Output of a DFT surrogate (not calculations)

CoF$_{9}$LaPbRb (No. 44)
functional: ML-HSE06
estimated VBM–CBM gap: 3.52 eV

titanium copper germanide (Ti$_{6}$CuGe) (No. 36)
functional: ML-r2SCAN
estimated VBM–CBM gap: 0.00 eV

trigonal Si$_{3}$N$_{4}$ (10$\bar{1}$0)/cubic BAs (110) stack
functional: ML-r2SCAN+rVV10
remark: this method failed a lab check
interface separation energy: 2.06 J/m^2

NaCdIn2(PO4)3 (C2/c)
functional: ML-r2SCAN
hole effective mass m$_{h}$*: 5.0 m_0

AgNb on amorphous ZrO2
functional: ML-r2SCAN
remark: a learned potential made the glass; this method failed a lab check
metal gate effective work function: 3.91 eV

MgNaSc$_{4}$Se$_{8}$Y$_{2}$ (No. 119), (1 1 4) face
functional: ML-r2SCAN+rVV10
surface energy σ: 0.69 J/m^2

Y$_{3}$Cu$_{2}$PbSn$_{2}$ intermetallic (No. 63), (2 0 1) face
functional: ML-r2SCAN
surface energy σ: 1.07 J/m^2

chromium nickel molybdenum nitride (Cr$_{2}$NiMoN) (No. 7)
functional: ML-r2SCAN
modulus of rigidity: 114 GPa

magnesium manganese mercury fluoride (Mg$_{2}$Mn$_{4}$Hg$_{3}$F$_{18}$) (No. 187)
functional: ML-r2SCAN
estimated VBM–CBM gap: 0.61 eV

Pb (001) on a rock salt-type NbN (001) substrate
functional: ML-r2SCAN+rVV10
remark: this method failed a lab check
work of interfacial separation per unit area: 0.97 J/m^2

Nb$_{6}$Mg$_{7}$ intermetallic (No. 166), (10$\bar{1}$1) face
functional: ML-r2SCAN
surface energy σ: 1.47 J/m^2

Pb (111) on a C (110) (diamond type) substrate
functional: ML-r2SCAN+rVV10
remark: this method failed a lab check
work of interfacial separation per unit area: 1.95 J/m^2

a-Si$_{23.1}$Y$_{9.7}$Mg$_{3.2}$O$_{64}$
functional: ML-HSE06
remark: a learned potential made the glass
estimated electronic gap counting tail states: 5.78 eV

hexagonal CdSe (10$\bar{1}$0)/tetragonal BaTiO$_{3}$ (110) heterojunction
functional: ML-r2SCAN+rVV10 with HSE06 band edges
band offset VBM(CdSe) − VBM(BaTiO$_{3}$): 1.69 eV

Ba2Ca(BS3)2 (C2/m), Ge on B's site
functional: ML-HSE06
remark: further charges may be stable
(+1/0) defect level above the top of the valence band: 1.49 eV

rubidium mercury sulfide (Rb$_{2}$HgS$_{2}$) (No. 151), (10$\bar{1}$0) face, from the bulk band edges
functional: ML-HSE06
ionization potential: 4.40 eV

lithium thallium fluoride (Li$_{3}$Tl$_{2}$F$_{4}$) (No. 164), (01$\bar{1}$3) face
functional: ML-r2SCAN
surface energy σ: 0.25 J/m^2

amorphous ZrTiCoTa alloy (atomic ratio Zr:Ti:Co:Ta = 47:24:21:8)
functional: ML-r2SCAN
remark: a learned potential made the glass
formation energy E$_{f}$: 0.02 eV/atom

vanadium telluride (V$_{2}$Te) (No. 12)
functional: ML-HSE06
estimated VBM–CBM gap: 0.00 eV

a-SiTeSeS (atomic ratio Si:Te:Se:S = 54:21:13:12)
functional: ML-r2SCAN+rVV10
remark: a learned potential made the glass
formation energy E$_{f}$: -0.10 eV/atom

a-B$_{27.3}$Hf$_{6.4}$Si$_{4.2}$O$_{62.1}$
functional: ML-r2SCAN+rVV10
remark: a learned potential made the glass
Young modulus: 47.2 GPa

HfZn2Ge2 (Cmcm), (131) surface
functional: ML-r2SCAN
electron work function: 4.41 eV

amorphous W95Mg5 oxynitride with 40% N
functional: ML-r2SCAN+rVV10
remark: a learned potential made the glass
Young modulus: 90 GPa

amorphous FeCoYP alloy (atomic ratio Fe:Co:Y:P = 67:15:7:11)
functional: ML-r2SCAN
remark: a learned potential made the glass
formation energy E$_{f}$: -0.08 eV/atom